Rough figures, taken from calculations and perturbed at random

[approximate HSE06 hybrid DFT] GaN, Li(Ga)-F(i) associate (remark: Li_Ga–F_i(+1) can rearrange into a lower defect; Li_Ga–F_i(0) can rearrange into a lower defect; Li_Ga–F_i can rearrange into a lower defect): transition level above valence band (+1/0) = -0.23 eV
[approximate HSE06 hybrid DFT] monoclinic Ga2O3, Hf(Ga)-S(O) associate: transition level above valence band (+3/+1) = 1.08 eV
[approximate HSE06 hybrid DFT] h-BN (P63/mmc), Mg(B)-Si(B) associate (remark: the host may rearrange around Mg_B–Si_B(-1)): transition level above valence band (0/-1) = 3.84 eV
[approximate HSE06 hybrid DFT] baddeleyite-type HfO2, C(O)-Si(Hf) associate (remark: C_O–Si_Hf(+6) has rearranged away from the named sites; C_O–Si_Hf(+6) may not be converged; the host may rearrange around C_O(+6); C_O(+6) may not be converged): binding energy (positive if they attract) (Fermi level at the host's own trapped hole's level) = 2.46 eV